Machine-learning estimates, not calculations

With ML-estimated r2SCAN+rVV10, we obtain for the orthorhombic YGe(001)/body-centered cubic V(111) interface a work of separation of 2.93 J/m^2.